ML estimates for possibly hypothetical materials (not calculations)

Q: What does ML-DFT (r2SCAN) give for the Sn_Pt + Pt_Sn antisite pair in cubic PtSn (Pm-3m, no. 221) (charge: 0)?
A: The formation energy of a close antisite pair is 1.30 eV.

Q: What does ML-DFT (r2SCAN) give for the Mg_Mn + Mn_Mg antisite pair in tetragonal MnMgGe (P4/nmm, no. 129) (charge: 0)?
A: The formation energy of a close antisite pair is 0.96 eV.

Task: estimate the ML-DFT (r2SCAN) result for the P_Er + Er_P antisite pair in orthorhombic ErCa3P3N8 (Pmn2_1, no. 31) (charge: 0).
Answer: formation energy of a close antisite pair 5.02 eV

Q: What does ML-DFT (r2SCAN) give for the Ir_Sc + Sc_Ir antisite pair in cubic Ir2Sc (Fd-3m, no. 227) (charge: 0)?
A: The formation energy of a close antisite pair is 2.96 eV.

Task: estimate the ML-r2SCAN+U result for P and Mn on each other's sites in Mn2O(PO4) (Pnma) (charge: 0).
Answer: formation energy of a close antisite pair 3.12 eV

Q: What does ML-DFT (r2SCAN) give for the Ni_Pd + Pd_Ni antisite pair in orthorhombic PdNi14Co2Al (Ibam, no. 72) (charge: 0)?
A: The formation energy of a close antisite pair is -0.22 eV.

Q: What does ML-r2SCAN+U give for the Cr_Be + Be_Cr antisite pair in cubic BeCr2O4 (beryllium chromite) (Fd-3m, no. 227) (charge: 0)?
A: The formation energy of a close antisite pair is 2.95 eV.

Q: What does ML-r2SCAN+rVV10 give for the Ga_In + In_Ga antisite pair in triclinic ordered Al0.0625In0.5Ga0.4375As0.875P0.125 (P-1, no. 2) (charge: 0)?
A: The formation energy of a close antisite pair is -0.12 eV.

Task: estimate the ML-DFT (r2SCAN) result for the Co_Li + Li_Co antisite pair in orthorhombic CoLi3N2 (Ibam, no. 72) (charge: 0).
Answer: formation energy of a close antisite pair 1.37 eV

Task: estimate the ML-DFT (r2SCAN) result for the Pu_K + K_Pu antisite pair in monoclinic PuCa2K3O6 (C2/m, no. 12) (charge: 0).
Answer: formation energy of a close antisite pair 2.35 eV

Q: What does ML-DFT (r2SCAN) give for Al and Fe on each other's sites in Al3ZnFe3Ni2S12 (Cm) (charge: 0)?
A: The formation energy of a close antisite pair is -0.17 eV.

Task: estimate the ML-DFT (r2SCAN) result for In and Tl on each other's sites in TlCdInS4 (Imma) (charge: 0).
Answer: formation energy of a close antisite pair -0.05 eV

Q: What does ML-DFT (r2SCAN) give for the Cr_Zn + Zn_Cr antisite pair in cubic Cr2ZnSe4 (Fd-3m, no. 227) (charge: 0)?
A: The formation energy of a close antisite pair is 1.95 eV.

Q: What does ML-DFT (r2SCAN) give for Au and Ca on each other's sites in Ca2Au3 (P4/mbm) (charge: 0)?
A: The formation energy of a close antisite pair is 2.05 eV.

Task: estimate the ML-DFT (r2SCAN) result for the Pd_Mo + Mo_Pd antisite pair in hexagonal AlPdMo (P-62m, no. 189) (charge: 0).
Answer: formation energy of a close antisite pair 0.78 eV

Task: estimate the ML-DFT (r2SCAN) result for the Cs_La + La_Cs antisite pair in orthorhombic LaCs5 (Cmmm, no. 65) (charge: 0).
Answer: formation energy of a close antisite pair 0.04 eV

Task: estimate the ML-DFT (r2SCAN) result for the Be_Ta + Ta_Be antisite pair in trigonal Ta2BeSr3O9 (P-3m1, no. 164) (charge: 0).
Answer: formation energy of a close antisite pair 1.97 eV

Task: estimate the ML-DFT (r2SCAN) result for the Sn_Zn + Zn_Sn antisite pair in inverse spinel zinc orthostannate (P4_122, no. 91) (charge: 0).
Answer: formation energy of a close antisite pair 0.63 eV

Task: estimate the ML-r2SCAN+rVV10 result for the Co_Se + Se_Co antisite pair in tetragonal MnCo3Se4 (P-4m2, no. 115) (charge: 0).
Answer: formation energy of a close antisite pair 5.16 eV

Q: What does ML-DFT (r2SCAN) give for the In_B + B_In antisite pair in monoclinic In2B3 (P2_1/c, no. 14) (charge: 0)?
A: The formation energy of a close antisite pair is 3.64 eV.

Task: estimate the ML-r2SCAN+U result for the Ca_Si + Si_Ca antisite pair in orthorhombic CaSiO3 (calcium metasilicate) (Pnma, no. 62) (charge: 0).
Answer: formation energy of a close antisite pair 5.33 eV

Task: estimate the ML-r2SCAN+rVV10 result for Ga and S on each other's sites in Ga2S5 (C2/m) (charge: 0).
Answer: formation energy of a close antisite pair 2.61 eV

Task: estimate the ML-r2SCAN+rVV10 result for the S_Sb + Sb_S antisite pair in orthorhombic ordered Sb2Se0.5S2.5 (Pmn2_1, no. 31) (charge: 0).
Answer: formation energy of a close antisite pair 2.01 eV

Q: What does ML-DFT (r2SCAN) give for the B_Pd + Pd_B antisite pair in trigonal Pd6Mg2B (P-3m1, no. 164) (charge: 0)?
A: The formation energy of a close antisite pair is 3.60 eV.

Q: What does ML-DFT (r2SCAN) give for the P_Ru + Ru_P antisite pair in tetragonal IrRuYP2 (I-4m2, no. 119) (charge: 0)?
A: The formation energy of a close antisite pair is 2.98 eV.

Task: estimate the ML-r2SCAN+rVV10 result for the V–S antisite pair in orthorhombic VPaAgS4 (Imma, no. 74) (charge: 0).
Answer: formation energy of a close antisite pair 5.69 eV

Task: estimate the ML-DFT (r2SCAN) result for the Se_S + S_Se antisite pair in monoclinic ordered CoSe0.5S1.5 (Pm, no. 6) (charge: 0).
Answer: formation energy of a close antisite pair 0.18 eV

Q: What does ML-DFT (r2SCAN) give for the Na_B + B_Na antisite pair in monoclinic Na3BP2O8 (C2/c, no. 15) (charge: 0)?
A: The formation energy of a close antisite pair is 2.97 eV.

Task: estimate the ML-DFT (r2SCAN) result for the Ir–V antisite pair in cubic Mn3V2GaSi2Ir8 (Fm-3m, no. 225) (charge: 0).
Answer: formation energy of a close antisite pair 0.92 eV

Task: estimate the ML-DFT (r2SCAN) result for the Co_Ge + Ge_Co antisite pair in orthorhombic ordered CoGeSb1.5P0.5 (Pnma, no. 62) (charge: 0).
Answer: formation energy of a close antisite pair 3.04 eV

Task: estimate the ML-DFT (r2SCAN) result for the Fe_Zr + Zr_Fe antisite pair in rhombohedral Fe7Zr6 (R-3m, no. 166) (charge: 0).
Answer: formation energy of a close antisite pair 1.38 eV

Task: estimate the ML-DFT (r2SCAN) result for the U_K + K_U antisite pair in monoclinic UK3S4 (P2/c, no. 13) (charge: 0).
Answer: formation energy of a close antisite pair 2.01 eV